Task: estimate the ML-DFT-r2SCAN result for the (110) face of Ca₂AlO₂(AsO₄) (Cmc2₁) (from the bulk band edges).
Answer: ionization potential 6.27 eV

Task: estimate the ML-DFT-r2SCAN result for a (011̄2)-oriented ZnSiP₂ surface (R3̄) (from the bulk band edges).
Answer: ionization potential 5.54 eV

Task: estimate the ML-DFT-HSE06 result for a (11̄1)-oriented CuV₂O₆ surface (P1̄) (from the bulk band edges).
Answer: ionization potential 8.77 eV

Q: What does ML-r2SCAN+rVV10 give for a (210)-oriented In₃AlAs₄ surface (P4̄3m) (from the bulk band edges)?
A: The ionization potential is 5.02 eV.

Task: estimate the ML-DFT-r2SCAN result for a (110)-oriented stannite Ag₂ZnGeSe₄ surface (from the bulk band edges).
Answer: ionization potential 5.72 eV

Task: estimate the ML-DFT-r2SCAN result for a (010)-oriented Sr₆CaMg₂Ga₂B₄O₁₈ surface (P2₁/c) (from the bulk band edges).
Answer: ionization potential 5.72 eV

Q: What does ML-DFT-r2SCAN give for a (001)-oriented Sr₂MgMoO₆ surface (P2₁/c) (from the bulk band edges)?
A: The ionization potential is 4.93 eV.

Q: What does ML-r2SCAN+rVV10 give for a (110)-oriented InCl₃ surface (C2/m) (from the bulk band edges)?
A: The ionization potential is 8.81 eV.

Q: What does ML-DFT-HSE06 give for the (10-11) surface of MgBr2 (P-3m1) (from the bulk band edges)?
A: The ionization potential is 8.23 eV.

Task: estimate the ML-r2SCAN+U result for a (100)-oriented AgMgBr₅ surface (C2/c) (from the bulk band edges).
Answer: ionization potential 6.91 eV

Task: estimate the ML-r2SCAN+rVV10 result for a (010)-oriented GeSb₂ surface (Pbam) (from the bulk band edges).
Answer: ionization potential 4.63 eV

Task: estimate the ML-DFT-HSE06 result for a (0001)-oriented YHfSbO₆ surface (P3̄1c) (from the bulk band edges).
Answer: ionization potential 7.49 eV

Q: What does ML-DFT-HSE06 give for a (001)-oriented inverse spinel CoGa₂O₄ surface (Imma) (from the bulk band edges)?
A: The ionization potential is 8.45 eV.

Q: What does ML-DFT-r2SCAN give for a (100)-oriented Al₂GeO₅ surface (Cmcm) (from the bulk band edges)?
A: The ionization potential is 7.14 eV.

Task: estimate the ML-r2SCAN+rVV10 result for a (001)-oriented Nb₂O₅ surface (Pmmn) (from the bulk band edges).
Answer: ionization potential 8.66 eV

Task: estimate the ML-DFT-r2SCAN result for a (101̄0)-oriented CaNb₄O₁₁ surface (P6₃22) (from the bulk band edges).
Answer: ionization potential 7.53 eV

Q: What does ML-DFT-HSE06 give for a (201̄)-oriented NaCaPS₄ surface (P2₁/m) (from the bulk band edges)?
A: The ionization potential is 5.66 eV.

Q: What does ML-DFT-r2SCAN give for a (101̄0)-oriented Ti₂CdHgTeMoO₁₂ surface (P3) (from the bulk band edges)?
A: The ionization potential is 7.90 eV.

Q: What does ML-DFT-HSE06 give for a (131)-oriented RbCu₂Br₃ surface (Cmcm) (from the bulk band edges)?
A: The ionization potential is 5.73 eV.

Task: estimate the ML-DFT-HSE06 result for the (100) surface of Sr4TiN4 (P-1) (from the bulk band edges).
Answer: ionization potential 2.16 eV

Q: What does ML-r2SCAN+rVV10 give for the (201) surface of Cd4Te3S (P-4m2) (from the bulk band edges)?
A: The ionization potential is 5.65 eV.

Task: estimate the ML-DFT-HSE06 result for a (0001)-oriented RbPrTe₂ surface (R3̄m) (from the bulk band edges) (remark: 4f levels left out).
Answer: ionization potential 2.11 eV

Task: estimate the ML-DFT-r2SCAN result for the (2-1-12) surface of CaBiNbO6 (P-31c) (from the bulk band edges).
Answer: ionization potential 7.51 eV

Q: What does ML-r2SCAN+U give for the (0001) surface of NiSnWO6 (P-31c) (from the bulk band edges)?
A: The ionization potential is 7.46 eV.